{"formula": "Ca4Hf6As2O19", "sg": "Pm", "xc": "ML-PBE0", "high-frequency dielectric constant": 3.74}
{"formula": "MgS0.3125Se0.6875/GaAs0.6875P0.3125 interface (substrate: GaSb(110))", "xc": "ML-HSE06 with spin–orbit coupling", "remark": "this method failed a lab check", "CBM of GaAs0.6875P0.3125 relative to MgS0.3125Se0.6875 [eV]": -1.01}
{"formula": "Si(111) contacted by Hf3Rh5, with W segregation", "xc": "ML-r2SCAN with HSE06 band edges", "remark": "this method failed a lab check", "n-type Schottky barrier height [eV]": 0.57}
{"formula": "C12H17NS", "sg": "C222_1", "xc": "ML-HSE06 hybrid DFT", "estimated bandgap energy [eV]": 4.43}
{"formula": "RaSrZn4S6", "sg": "C2", "case": "(11-1) surface", "xc": "ML-r2SCAN+rVV10", "specific surface energy [J m-2]": 0.64}
{"formula": "(011)-oriented Ag8GaAl2 surface", "sg": "P2_1/m", "xc": "ML-r2SCAN meta-GGA", "WF [eV]": 4.34}
{"formula": "CsB3Se5", "sg": "P2_12_12_1", "case": "for T = 300 K", "xc": "ML-r2SCAN+rVV10", "lattice thermal conductivity without isotope scattering [W/m·K]": 0.54}
{"formula": "Cu24Al7As", "sg": "Pm-3m", "xc": "ML-r2SCAN meta-GGA", "formation energy from the elements [eV/atom]": -0.15}
{"formula": "Na3Nd3SnBr3F13", "sg": "P3m1", "case": "v_F center", "xc": "ML-DD-RSH-CAM", "remark": "further charges may be stable; 4f levels left out", "donor level (0/+1) above Ev [eV]": 5.06}
{"formula": "Ce3(PO4)4", "sg": "P2/m", "xc": "ML-r2SCAN+U", "mh [m₀]": 5.4}
{"formula": "(20-21)-oriented La2IrSi3 surface", "sg": "P6/mmm", "xc": "ML-r2SCAN+rVV10", "WF [eV]": 3.55}
{"formula": "Sr2Pt9Zn", "sg": "Cmmm", "xc": "ML-r2SCAN meta-GGA", "formation energy from the elements [eV/atom]": -0.65}